Please note that all values here are machine-learned estimates of the indicated method's results, not actual calculations or measurements. Some random noise has been added.

For the work of separation after relaxation of the Mg (0001)/TiN (001) (rock salt structure) interface with an amount of C equivalent to 1 ML (remark: not checked against measurements), surrogate r2SCAN yields 0.1 J m-2.
What does surrogate HSE06 give for the E_bind (positive = bound) for neutral defects of B on Si's site next to interstitial Ag in Si2N2O (Cmc21)? about 5.0 eV.
The table lists the surrogate HSE06 stepwise interstitial binding energy for an interstitial W atom trapped by a single B4V defect in diamond cubic silicon (Fd-3m) (remark: all defects neutral) as 4.05 eV.
In the case of a substitutional In dopant complexed with a substitutional Ga dopant in Ge, the binding energy (neutral defects, positive means attraction) from surrogate HSE06 is 0.5 eV.
The surrogate r2SCAN+rVV10 functional places the relaxed work of separation (impurity left on the energetically preferred surface) for the interface between Cu (111) and IrO₂ (101) (rutile structure) containing N at a dose of 8.2e14 cm^-2 (remark: this method has passed no lab check, and failed one on pairs that react) at 1.32 J m-2.
Method: surrogate r2SCAN; property: interface segregation energy (lowest-energy interface site minus semiconductor bulk site); structure: Ni₃Ge (Cu3Au type) on Ge (001) with P occupying one Ge site at the interface (remark: an idealized interface); value: -1.6 eV.
For the Nb (110)-on-B-terminated Ta₂B (001) (CuAl2 structure) interface carrying 6.0 atoms of C per square nanometre (remark: not checked against measurements), we find the surrogate r2SCAN relaxed work of adhesion to be 4.7 J m-2.
When a single As atom replacing Si at the junction of HfN and SiGe (110) (remark: an idealized interface) is treated with surrogate r2SCAN, the energy of segregation (dopant at the optimal interface site minus dopant in the semiconductor) is -1.5 eV.
